VRu2Ir [No. 40] / ML-r2SCAN / states at Fermi level with spin-orbit coupling 0.9 per eV per atom